A machine-learned model estimated all of the following values to approximate the stated functional; they are not calculations or measurements. Some random noise has been added.

Note that the surrogate HSE06 pair binding strength (energy by which the neutral pair lies below its separate neutral constituents) for bulk 2H-WS2 containing interstitial Cu and a single H atom replacing S as nearest neighbours is 1.20 eV.
Using surrogate HSE06, we find that the binding energy (neutral pair relative to its separate neutral parts, positive if bound) for the nearest-neighbour pair of the F_i defect and an interstitial Nb atom in bulk 2H-WSe2 is 2.6 eV.
For O at an interstitial site located at the Si(001)/amorphous Al2Ti2O7 boundary (remark: an idealized interface; a learned potential made the glass), we find the surrogate r2SCAN bulk-to-interface segregation energy to be -0.9 eV.
Turning to an extra Cl atom between lattice sites and a single Cr interstitial on neighbouring sites in germanium, the surrogate HSE06 pair stabilization energy (energy saved by combining two neutral defects into a neutral complex) amounts to 0.2 eV.
If you need the segregation energy (minimum dopant energy over interface sites minus its energy within the semiconductor) for NiGa on Si(001) with P on a host lattice site at the interface (remark: an idealized interface), surrogate r2SCAN gives about -0.6 eV.
